A fitted model's guesses for known or invented materials (not calculations):

C8NbPt7V3Zr21 (Imm2)
functional: ML-r2SCAN+rVV10
volume per atom: 17 Å³/atom

RhSi9 (P-3)
functional: ML-DFT (r2SCAN)
volume per atom: 18 Å³/atom